ZrPo (space group P63/m), neutral Po vacancy, Po-rich by ML-r²SCAN+D4 → E_form 3.5 eV
Ta3Mg8Ge5 (tantalum magnesium germanide) (space group No. 123), neutral Mg vacancy, Mg-rich growth conditions by ML-DFT (r2SCAN) → E_form 0.2 eV
Bi2Cu2O5 (bismuth copper oxide) (space group No. 26), neutral O vacancy, O-rich growth conditions by ML-DFT (r2SCAN) → E_form 2.2 eV
BeSnAsP (space group No. 156), neutral As vacancy, As-rich growth conditions by ML-DFT (r2SCAN) → E_form 1.9 eV
ordered Ni2Sn0.5Si0.5 (space group No. 187), neutral Ni vacancy, Ni-rich growth conditions by ML-DFT (r2SCAN) → E_form 0.5 eV
Sc3Zn2Si3 (scandium zinc silicide) (space group No. 63), neutral Zn vacancy, Zn-rich growth conditions by ML-DFT (r2SCAN) → E_form 0.9 eV
LiCuTe2 (lithium copper telluride) (space group No. 14), neutral Cu vacancy, Cu-rich growth conditions by ML-r²SCAN+rVV10 → E_form 0.4 eV
chalcopyrite CdSiSb2, neutral Cd vacancy, Cd-rich growth conditions by ML-r²SCAN+rVV10 → E_form 1.5 eV